* crystalline TaYN2/a-ZrO2 stack, with 4.5 O/nm² at the interface: ML-r2SCAN meta-GGA (remark: a learned potential made the glass) work of adhesion Wad for rigid separation 4.78 J m-2
* Ga3Co/a-SiO2 stack: ML-r2SCAN meta-GGA (remark: a learned potential made the glass) work of adhesion Wad for rigid separation 0.06 J m-2